# Neural-network predictions for materials that may not exist (not calculations)

With ML-r²SCAN, we obtain for Ca2 Cu2 K1 P6 Ru4 (I4/mmm, no. 139) a Young's modulus of 112 GPa. Calculations on Na4 O8 Sc1 Y3 (R-3m, no. 166) with ML-r²SCAN yield a vibrational free energy (200 K) of 43.8 meV/atom. Calculations on La1 Lu1 N2 (R-3m, no. 166) with ML-r²SCAN shifted to the HSE06 gap yield an onset of direct absorption at 1 per μm of 1.07 eV. Calculations on CdAl2Te4 (P-42m) with ML-r²SCAN+rVV10 shifted to the HSE06 gap yield a refractive index at 589 nm (along c) of 2.98. Calculations on CoGa3(001) on a WC(10-10) substrate with ML-r²SCAN+rVV10 yield a contact potential of -1.06 eV. Calculations on Li1 Se2 Sr1 Te1 Y1 (Cmcm, no. 63) with ML-r²SCAN+rVV10 shifted to the HSE06 gap yield a birefringence at 589 nm of 0.099. With ML-r²SCAN, we obtain for Cd1 Sb1 Sr1 (C2/m, no. 12) an estimated least direct gap of 0.71 eV. Calculations on Cd7 Hg1 Mg8 Sb32 Sn16 (P63/mmc, no. 194) with ML-HSE06 yield an estimated band gap with spin-orbit coupling of 0.22 eV.